Learned estimates of DFT results for real and hypothetical materials

Q: What does ML-r²SCAN+U give for LaWO2Br2 (space group P4mm)?
A: The hole mass (in the ab plane) is 2.3 m_e.

Q: What does ML-r²SCAN+U give for BaV(PO4)2 (space group P-3)?
A: The hole mass (in the ab plane) is 7 m_e.